Machine-learning estimates, not calculations

Q: What does ML-estimated r2SCAN+rVV10 give for ZrW<sub>2</sub>(110) on a TiAl(110) substrate?
A: The W<sub>sep</sub> is 4 J/m2.

Q: What does ML-estimated r2SCAN+rVV10 give for Pm-3m Sc3InN(100) on I4/mmm Rb2HgO2(001) (remark: this method failed a lab check: work of separation)?
A: The W<sub>sep</sub> is 0.4 J/m2.

Q: What does ML-estimated r2SCAN+rVV10 give for Pnnm CrB4(001) on Pnma LaGaO3(110) (remark: this method failed a lab check: work of separation)?
A: The W<sub>sep</sub> is 1.9 J/m2.

Task: estimate the ML-estimated r2SCAN+rVV10 result for bcc W(100) on a BeS(100) substrate (remark: this method failed a lab check: work of separation).
Answer: W<sub>sep</sub> 2.8 J/m2

Task: estimate the ML-estimated r2SCAN+rVV10 result for P63/mmc TaS2(0001) on Fm-3m Co2FeSi(110).
Answer: W<sub>sep</sub> 1.7 J/m2

Task: estimate the ML-estimated r2SCAN+rVV10 result for BaAg<sub>5</sub>(0001) on a SrNb<sub>4</sub>O<sub>6</sub>(001) substrate.
Answer: W<sub>sep</sub> 1.3 J/m2

Q: What does ML-estimated r2SCAN+rVV10 give for ScB<sub>2</sub>(0001) on a SrSe(100) substrate (remark: this method failed a lab check: work of separation)?
A: The W<sub>sep</sub> is 0.9 J/m2.

Task: estimate the ML-estimated r2SCAN+rVV10 result for Sc(0001) on SrMoO3(110) (cubic perovskite structure) (remark: this method has passed no lab check, and failed one on pairs that react).
Answer: W<sub>sep</sub> 3.3 J/m2

Q: What does ML-estimated r2SCAN+rVV10 give for Pm-3m AuZn(100) on P4/nmm PaAs2(001)?
A: The W<sub>sep</sub> is 1.6 J/m2.

Q: What does ML-estimated r2SCAN+rVV10 give for Cu<sub>2</sub>GeTe<sub>3</sub>(101) on a BaSe<sub>3</sub>(100) substrate (remark: this method failed a lab check: work of separation)?
A: The W<sub>sep</sub> is 0.6 J/m2.

Task: estimate the ML-estimated r2SCAN+rVV10 result for Mo<sub>2</sub>N(001) on an YGe(001) substrate.
Answer: W<sub>sep</sub> 2.3 J/m2

Task: estimate the ML-estimated r2SCAN+rVV10 result for the Rh(001)/ZrO<sub>2</sub>(111) (baddeleyite structure) interface (remark: this method failed a lab check: a work of adhesion's change between two substrates).
Answer: W<sub>sep</sub> 1.6 J/m2

Task: estimate the ML-estimated r2SCAN+rVV10 result for ScB<sub>12</sub>(110) on a ScAlO<sub>3</sub>(001) substrate (remark: this method failed a lab check: work of separation).
Answer: W<sub>sep</sub> 3.1 J/m2

Q: What does ML-estimated r2SCAN+rVV10 give for Pm-3n V3Sn(100) on Fm-3m AcH2(111)?
A: The W<sub>sep</sub> is 2 J/m2.

Task: estimate the ML-estimated r2SCAN+rVV10 result for the Ce(001)/LiNbO<sub>3</sub>(11−20) (lithium niobate structure) interface (remark: this method failed a lab check: a work of adhesion's change between two substrates).
Answer: W<sub>sep</sub> 2.1 J/m2

Task: estimate the ML-estimated r2SCAN+rVV10 result for hexagonal BN(0001) on a ScVO<sub>4</sub>(101) substrate.
Answer: W<sub>sep</sub> 0.4 J/m2

Task: estimate the ML-estimated r2SCAN+rVV10 result for PtSn(10-10) on an orthorhombic BaTiO<sub>3</sub>(100) substrate (remark: this method failed a lab check: work of separation).
Answer: W<sub>sep</sub> 1 J/m2

Q: What does ML-estimated r2SCAN+rVV10 give for P63/mmc Ti2InN(0001) on Ibam SiS2(100) (remark: this method failed a lab check: work of separation)?
A: The W<sub>sep</sub> is 2.4 J/m2.

Task: estimate the ML-estimated r2SCAN+rVV10 result for Ga<sub>7</sub>Te<sub>10</sub>(01-12) on a tetragonal ZrO<sub>2</sub>(100) substrate.
Answer: W<sub>sep</sub> 0.7 J/m2

Task: estimate the ML-estimated r2SCAN+rVV10 result for Nb<sub>2</sub>Se(100) on a GaAs(110) substrate (remark: this method failed a lab check: work of separation).
Answer: W<sub>sep</sub> 1.1 J/m2

Q: What does ML-estimated r2SCAN+rVV10 give for P63/mcm Hf5Si3(0001) on P63/mmc La(0001)?
A: The W<sub>sep</sub> is 2.7 J/m2.

Task: estimate the ML-estimated r2SCAN+rVV10 result for a Pm-3m TiRu(100)/Fm-3m Rb2PtCl6(100) junction (remark: this method failed a lab check: work of separation).
Answer: W<sub>sep</sub> 1 J/m2

Q: What does ML-estimated r2SCAN+rVV10 give for Pbam Ti9Se2(010) on I4/m Ta4N5(001)?
A: The W<sub>sep</sub> is 2.5 J/m2.

Q: What does ML-estimated r2SCAN+rVV10 give for the Ti(0001)/Nb<sub>2</sub>O<sub>5</sub>(110) (B-type pentoxide structure) interface (remark: this method failed a lab check: a work of adhesion's change between two substrates)?
A: The W<sub>sep</sub> is 3.8 J/m2.

Q: What does ML-estimated r2SCAN+rVV10 give for Mo<sub>2</sub>GaC(0001) on a CdTe(111)B substrate (remark: this method failed a lab check: work of separation)?
A: The W<sub>sep</sub> is 2.8 J/m2.

Q: What does ML-estimated r2SCAN+rVV10 give for TaN(11-20) [P-62m] on a SrS<sub>2</sub>(001) substrate (remark: this method failed a lab check: work of separation)?
A: The W<sub>sep</sub> is 0.5 J/m2.

Q: What does ML-estimated r2SCAN+rVV10 give for PrH<sub>2</sub>(110) on a Nb<sub>3</sub>Se<sub>4</sub>(10-10) substrate?
A: The W<sub>sep</sub> is 1.4 J/m2.

Q: What does ML-estimated r2SCAN+rVV10 give for Be(0001) on a MgH<sub>2</sub>(101) substrate (remark: this method failed a lab check: work of separation)?
A: The W<sub>sep</sub> is 1.1 J/m2.

Task: estimate the ML-estimated r2SCAN+rVV10 result for P4/mmm TiAlN2(110) [rock salt (100)] on Fd-3m Si(110) (remark: this method failed a lab check: work of separation).
Answer: W<sub>sep</sub> 1.5 J/m2

Task: estimate the ML-estimated r2SCAN+rVV10 result for Al(110) on a NbRu(101) substrate.
Answer: W<sub>sep</sub> 3.3 J/m2

Q: What does ML-estimated r2SCAN+rVV10 give for tetragonal PbTiO<sub>3</sub>(100) on a hexagonal BN(0001) substrate?
A: The W<sub>sep</sub> is 0.4 J/m2.

Task: estimate the ML-estimated r2SCAN+rVV10 result for Ti<sub>5</sub>Si<sub>4</sub>(001) on a hexagonal CdS(10-10) substrate (remark: this method failed a lab check: work of separation).
Answer: W<sub>sep</sub> 1.8 J/m2